Surrogate-model predictions

Crystal  Method  Remark  Work of separation [J/m²]
LaGaO₃(010) covered by Pd(001)  surrogate r2SCAN+rVV10  this method failed a lab check: a work of adhesion's change between two substrates  2.04